Learned estimates of DFT results (not first-principles results):

[ML-r2SCAN] crystalline TiN on amorphous HfO2 (remark: a learned potential made the glass; this method failed a lab check): effective work function of the metal on the dielectric = 3.67 eV
[ML-r2SCAN] BiNi–HfO₂ interface (remark: a learned potential made the glass; this method failed a lab check): effective work function of the metal on the dielectric = 4.42 eV
[ML-r2SCAN] Fe₃Ir–SiO₂ interface (remark: a learned potential made the glass; this method failed a lab check): effective work function of the metal on the dielectric = 4.34 eV
[ML-r2SCAN] crystalline WN on amorphous HfSiO4 (remark: a learned potential made the glass; this method failed a lab check): effective work function of the metal on the dielectric = 4.51 eV
[ML-r2SCAN] CrSi₃–Al₂O₃ interface, interfacial oxygen 2 nm⁻² (remark: a learned potential made the glass; this method failed a lab check): effective work function of the metal on the dielectric = 4.27 eV
[ML-r2SCAN] CoTa–Al₂O₃ interface (remark: a learned potential made the glass; this method failed a lab check): effective work function of the metal on the dielectric = 3.88 eV
[ML-r2SCAN] Zn₃Cd–Al₂O₃ interface (remark: a learned potential made the glass; this method failed a lab check): effective work function of the metal on the dielectric = 3.79 eV
[ML-r2SCAN] crystalline TaWN₂–HfO₂ interface, interfacial oxygen 7 nm⁻² (remark: a learned potential made the glass; this method failed a lab check): effective work function of the metal on the dielectric = 5.06 eV